{"compound": "V₄PtGe", "space_group": "Fmmm", "method": "ML-r2SCAN", "unscreened free-carrier plasma energy ħω_p [eV]": 3.00}